Approximate values from a learned model for possibly hypothetical materials.

1. Li₅Ta₂Nb₃F₃₀(0001) slab (space group P3̄): ML-r²SCAN mean of the two principal surface stresses (tension positive) -0.08 N/m
2. Zn₃MnN₃ (space group Cmcm): ML-r²SCAN cohesive energy of the solid 3.31 eV atom⁻¹
3. La₂YSc₃As₆ (space group R3̄m), at 300 K: ML-r²SCAN wavenumber below which vibrational modes carry 90% of the heat current 138 cm^-1
4. Ba₆Bi₃O₂ (space group I4/mmm): ML-r²SCAN vibrational free energy F_vib at T = 200 K -24.8 meV per atom
5. VCu₄ (space group Immm): ML-r²SCAN ε″ (interband, 1 eV) 37.2
6. CsNiF3 (space group P63/mmc): ML-r²SCAN+U+rVV10 ⟨ω_ph⟩ 221 cm^-1
7. Sc3Ga2Te4 (space group Pmm2): ML-r²SCAN+rVV10 ρ_0 × λ 41.0 ×10⁻¹⁶ Ω m²
8. MoSeS (space group P-6m2), Mo vacancy, in the growth that favours it most: ML-r²SCAN+rVV10 with HSE06 band edges (remark: further charges may be stable) charge-state 0 formation energy (E_F at the VB maximum) 3.66 eV